{"formula": "Y₅Mg₈Ti₂Pt₅", "sg": "Pca2₁", "xc": "ML-DFT-r2SCAN", "σ_abs/V for a small spherical nanoparticle in water at λ = 400–700 nm [μm²/μm³]": 21.4}
{"formula": "Nb₂VRu₅", "sg": "Pbam", "xc": "ML-DFT-r2SCAN", "σ_abs/V for a small spherical nanoparticle in water at λ = 400–700 nm [μm²/μm³]": 5.98}
{"formula": "Y₂Ru₃Si₃", "sg": "Pmmn", "xc": "ML-DFT-r2SCAN", "σ_abs/V for a small spherical nanoparticle in water at λ = 400–700 nm [μm²/μm³]": 15.1}
{"formula": "Ga₂RuCu", "sg": "P-1", "xc": "ML-DFT-r2SCAN", "σ_abs/V for a small spherical nanoparticle in water at λ = 400–700 nm [μm²/μm³]": 12.1}
{"formula": "BaSrMg4Al4Ge4Pt2", "sg": "P4/nmm", "xc": "ML-DFT-r2SCAN", "σ_abs/V for a small spherical nanoparticle in water at λ = 400–700 nm [μm²/μm³]": 10.7}
{"formula": "ScTi₃CoPd₁₁", "sg": "Amm2", "xc": "ML-DFT-r2SCAN", "σ_abs/V for a small spherical nanoparticle in water at λ = 400–700 nm [μm²/μm³]": 9.5}
{"formula": "CaCoAgGa₂", "sg": "C2/m", "xc": "ML-DFT-r2SCAN", "σ_abs/V for a small spherical nanoparticle in water at λ = 400–700 nm [μm²/μm³]": 18.6}
{"formula": "Co₄Al₃Sn", "sg": "I4/mmm", "xc": "ML-DFT-r2SCAN", "σ_abs/V for a small spherical nanoparticle in water at λ = 400–700 nm [μm²/μm³]": 16.7}
{"formula": "ScWB2", "sg": "Amm2", "xc": "ML-DFT-r2SCAN", "σ_abs/V for a small spherical nanoparticle in water at λ = 400–700 nm [μm²/μm³]": 12.2}
{"formula": "La₆BiSe₅", "sg": "C2/m", "xc": "ML-r2SCAN+rVV10", "σ_abs/V for a small spherical nanoparticle in water at λ = 400–700 nm [μm²/μm³]": 17.8}
{"formula": "Y3MgGa5Cu4Pd3", "sg": "P-6m2", "xc": "ML-DFT-r2SCAN", "σ_abs/V for a small spherical nanoparticle in water at λ = 400–700 nm [μm²/μm³]": 26.4}
{"formula": "Zr₄HfPd₃", "sg": "I4/mmm", "xc": "ML-DFT-r2SCAN", "σ_abs/V for a small spherical nanoparticle in water at λ = 400–700 nm [μm²/μm³]": 19.0}
{"formula": "Y₂PdPt₄Al₃", "sg": "P-4m2", "xc": "ML-DFT-r2SCAN", "σ_abs/V for a small spherical nanoparticle in water at λ = 400–700 nm [μm²/μm³]": 20.8}
{"formula": "Ba₂Zn₃In", "sg": "Cm", "xc": "ML-DFT-r2SCAN", "σ_abs/V for a small spherical nanoparticle in water at λ = 400–700 nm [μm²/μm³]": 19.1}
{"formula": "Ba2Al5In5Ga2Cu2", "sg": "Immm", "xc": "ML-DFT-r2SCAN", "σ_abs/V for a small spherical nanoparticle in water at λ = 400–700 nm [μm²/μm³]": 9.8}
{"formula": "Ru₂MnAs", "sg": "Fm-3m", "xc": "ML-DFT-r2SCAN", "σ_abs/V for a small spherical nanoparticle in water at λ = 400–700 nm [μm²/μm³]": 8.40}